A fitted model's guesses.

Formula  Space group  Method  Result
Pt<sub>8</sub>In<sub>2</sub>P  P4/mmm, #123  ML-r2SCAN  Debye characteristic temperature 265 K
TiCu<sub>2</sub>Ru<sub>2</sub>  R-3m, #166  ML-r2SCAN  smallest intraband plasma frequency 3.42 eV